* Ge3 P1 Sb1 in No. 164: ML-r2SCAN+rVV10 estimated VBM–CBM gap 0.00 eV
* B6 Co1 Y2 in No. 55: ML-r2SCAN estimated VBM–CBM gap 0.00 eV